ML estimates for materials that may not exist (not first-principles results).

When amorphous SiO2/HfO2 with a mixed-oxide dipole layer (75% In, 25% Po) is calculated with ML-r2SCAN (remark: a learned potential made the glass; this method failed a lab check; the HfO2 is largely crystalline), the ΔVth is -0.44 V.
We ran ML-r²SCAN+rVV10 on a-La0.7Nb0.21Si0.09O1.755 (remark: a learned potential made the glass) and found that its energy of formation ΔEf is -3.5 eV/atom.
We ran ML-HSE06 on the (001) surface of BaMg2OsH8 (P42/mmc) (from the bulk band edges) and found that its ionisation energy is 4.9 eV.
We ran ML-r²SCAN+rVV10 on a-Ge0.88Si0.12O2 (remark: a learned potential made the glass) and found that its elastic modulus is 45 GPa.
We ran ML-r2SCAN on crystalline Y on amorphous ZrO2 (remark: a learned potential made the glass; this method failed a lab check) and found that its effective work function (EWF) is 3.5 eV.
We ran ML-HSE06 on SrSn3Te4As8O6 (I-4m2) and found that its predicted energy band gap is 0.8 eV.
When the crystalline Ag3PtN4/Al2O3 interface is calculated with ML-r2SCAN (remark: a learned potential made the glass), the unrelaxed work of separation is 1.1 J m-2.
We ran an ML model of a dielectric-dependent hybrid + SOC on SrTiO3/Ba0.5Pb0.5HfO3 grown on K0.5Na0.5TaO3(001) (remark: this method failed a lab check) and found that its valence band offset ΔEv (positive if lower in the second layer) is -0.3 eV.
When CrIrMn2 (P4/mmm) is calculated with ML-r2SCAN, the unscreened plasma frequency is 4.3 eV.
When FeCuBH12C11Cl4 (C2/c) is calculated with ML-r²SCAN+rVV10, the hole mass is 18 m₀.
When Lu2Zr2O7 (Fd-3m) is calculated with ML-r²SCAN+U, the predicted energy band gap is 3.4 eV.
When Hf5Al11SnGe5 (Cmce) is calculated with ML-r2SCAN, the ΔEf is -0.3 eV/atom.
When a-Ge0.62Mg0.38OxNy (N/(N+O) = 0.32) is calculated with ML-r2SCAN (remark: a learned potential made the glass), the per-atom formation energy is -1.8 eV/atom.
We ran ML-r2SCAN on the SrLaAuSn3 (012) surface (Fmmm) and found that its electron work function is 3.6 eV.
When a-La0.66Si0.2Ta0.14OxNy (N/(N+O) = 0.39) is calculated with an ML model of a learned potential, the density ρ is 6.0 g/cm^3.
We ran ML-r²SCAN+rVV10 on a-Ge10In13Se61Si16 (remark: a learned potential made the glass) and found that its density ρ is 4.2 g/cm^3.